Estimates, from a fitted model

# ML-estimated static dielectric constant; ML-estimated volume per atom [Å³]; ML-estimated band gap [eV]; ML-estimated thermal conductivity λ [W/(cm K)]; ML-estimated polycrystalline bulk modulus [GPa]
LiPCuO4 (space group Imma, No. 74) | 7.9, 10.04, 3.19, 0.040, 80
P0.7Te0.3 | 14.6, 24.6, 1.22, 0.037, 23.0
AgCrHO4 (space group Fd-3m, No. 227) | 8.1, 12.53, 1.94, 0.011, 41.1
La2SMgO6 | 16.4, 12.79, 4.98, 0.026, 109
SrTeS6Ge | 12.5, 24.9, 2.22, 0.010, 33.4
Cs2Ca2S3 | 9.7, 32.1, 3.90, 0.011, 28.8
F | 2.82, 15.15, 6.13, 0.023, 4.01
SrVNO2 | 18.4, 13.96, 1.78, 0.031, 85
Ca5Ta1.92Nb2.08O15 | 34.2, 12.56, 4.00, 0.014, 136
NaNdSe2O8 | 10.0, 13.64, 4.72, 0.021, 68
CsTi3Zn3PO12 | 17.8, 12.90, 3.44, 0.015, 107
Ca2TiMoO6 | 35.2, 11.46, 0.78, 0.034, 167
Tb2FePb4O12 | 21.8, 13.55, 1.65, 0.021, 145
Cd0.8Ca0.2F2 | 8.7, 13.07, 7.07, 0.018, 95
Ba2Lu0.5Nd0.5Sn3O6.85 | 16.3, 19.01, 2.45, 0.013, 54
ReAsOBr8 | 6.3, 30.8, 1.74, 0.0065, 9.5